Learned estimates of DFT results for real and hypothetical materials (not calculations):

With ML-DFT-r2SCAN, we obtain for In3Ni on SiO2 (remark: a learned potential made the glass) a work of separation with slabs frozen at the interface geometry of 0.04 J/m2.
Calculations on Cu2ZnPbS4 (space group Pmn21, orthorhombic) with ML-DFT-r2SCAN yield a high-frequency dielectric constant ε_∞ (r2SCAN) of 11.1.
With ML-RPBE, we obtain for the (210) surface of InNi3 (space group Pm-3m) a nitrogen adsorption energy calculated with the RPBE functional of -0.03 eV.
Calculations on a MgTe0.75Se0.25/InAs0.375P0.1875Sb0.4375 heterostructure (substrate: GaSb(001)) with ML-HSE06 with spin–orbit coupling (remark: this method failed a lab check) yield an electron barrier from MgSe0.25Te0.75 into InAs0.375P0.1875Sb0.4375 of -1.34 eV.
With ML-r2SCAN with HSE06 band edges, we obtain for a Tb dopant on a La site in perovskite lanthanum lutetium oxide (in the growth that favours it most) (remark: further charges may be stable) an energy of defect formation with the Fermi level at the gap centre of 0.37 eV.
Calculations on crystalline Ti3Lu on ZrO2, interfacial oxygen 2 nm⁻² with ML-DFT-r2SCAN (remark: a learned potential made the glass) yield a work of separation with slabs frozen at the interface geometry of 4.86 J/m2.
With ML-r2SCAN+U, we obtain for VSi2B2O8 (space group Pmna, orthorhombic) an estimated electronic band gap of 3.27 eV.
With ML-r2SCAN+rVV10 with HSE06 band edges, we obtain for Cu(001) on top of SnO2(110) (rutile type) an electron Schottky barrier of -0.17 eV.
Calculations on a-(GeO2)0.562(SrO)0.195(Y2O3)0.081(TiO2)0.162 with ML-DFT-HSE06 (remark: a learned potential made the glass) yield an estimated E_g including tail states of 4.72 eV.
With ML-r2SCAN+rVV10, we obtain for LiAlF4 (lithium aluminum tetrafluoride) (space group Pnma, orthorhombic) a K_0 of 73 GPa.
Calculations on K2SiBi2 (space group C2/m) with ML-HSE06 with spin-orbit coupling yield an estimated electronic band gap of 0.21 eV.
Calculations on the (111) face of Zn3Mn (space group Cm, monoclinic) with an ML model of the study of adsorption in HSE06+D4 (starting from r2SCAN+rVV10's structures) yield a HSE06-D4 E_ad of H of -0.13 eV.
With ML-r2SCAN+U+rVV10, we obtain for the (001) face of CoMn2O4 (cobalt manganite) (space group I41/amd, tetragonal) an IP of 5.15 eV.
With ML-r2SCAN+rVV10, we obtain for a-Ga36Ge20Te44 (remark: a learned potential made the glass) a Young's modulus E of 40.8 GPa.
With ML-DFT-r2SCAN, we obtain for Ta2Ni on CdSe(0001) an interfacial energy γ of 0.55 J/m2.
With ML-DFT-r2SCAN, we obtain for MgTa9Nb3Zn3O24 (space group P1) (at 300 K) a lattice thermal conductivity κ_l in the absence of isotopic disorder of 7.0 W/m·K.